## orthorhombic Hf₂Zr₄Fe₂₃ (space group Cccm)
ML-r2SCAN meta-GGA results
max. atomic moment: 2.77 μ_B

## hexagonal TaRuP (space group P6̄2m)
ML-DFT (PBEsol) results
max. atomic moment: 0.167 μ_B